Approximate values: calculated results with some random noise added.

For the n-SBH change for S_Si at the a-Ti0.50Si0.50/Si contact (plane 3, site 1, 4 Si neighbours, wide sample 7), the approximate r2SCAN (VASP, relaxed) value is -0.14 eV.
The entry for Ga for Ge in plane 1 (site 4, with 3 Ti, 2 Ge and 1 Si as neighbours) at a contact of amorphous Ti0.50(Si,Ge)0.50 on Si0.5Ge0.5, sample 9 records the approximate HSE06 + spin-orbit coupling n-SBH change as 0.13 eV.
Q: What is the approximate r²SCAN binding energy of the complex for C_Si^× + vanadium_Si^× ⇌ (C_Si–vanadium_Si)^× (isolated defects minus complex) for the complex formed by antisite C on the Si sublattice and substitutional vanadium on the Si site in 4H-CSi (P6_3mc)? A: about -0.12 eV.
Approximate r²SCAN predicts the impurity energy in bulk germanium relative to bulk silicon for P in place of Ge or Si at the interface of Ge on Si(001) (1.69×10¹⁴ per cm²) to be 0.5 eV.
Method: approximate HSE06; property: binding energy of the complex for neutral defects (isolated defects minus complex); structure: a vacancy of Ge next to interstitial H in zinc-blende SiGe (F-43m, an ordered alloy) (remark: v_Ge–H_i(0) can rearrange into a lower defect; v_Ge(0) can rearrange into a lower defect); value: about 2.5 eV.
Turning to the Mg0.0625Zn0.9375Te/AlSb0.8125As0.1875 heterojunction, pseudomorphic on AlAs0.1875Sb0.8125(110), the approximate HSE06 + spin-orbit coupling valence band offset (Zn0.9375Mg0.0625Te relative to AlAs0.1875Sb0.8125) amounts to about -0.41 eV.
Turning to the F-vacancy pair (F_O–V_O) in rocksalt MgO, the approximate HSE06 binding energy of the complex for neutral defects (isolated defects minus complex) amounts to about -0.5 eV.
